Surrogate-model predictions

Calculations on a film of Gd₂Ti₂O₇(100) on BaS₃(001) with ML-predicted r²SCAN+rVV10 yield a work of separation of 0.94 J/m².

With ML-predicted r²SCAN+rVV10, we obtain for a film of TiB₂(10-12) on Ba₂ZrO₄(001) (remark: this method failed a lab check: work of separation) a work of separation of 1.31 J/m².

With ML-predicted r²SCAN+rVV10, we obtain for a film of β-MoTe₂(001) on CuTe(001) a work of separation of 0.27 J/m².

With ML-predicted r²SCAN+rVV10, we obtain for a film of BaAu₂P₄(001) on MgF₂(100) a work of separation of 0.26 J/m².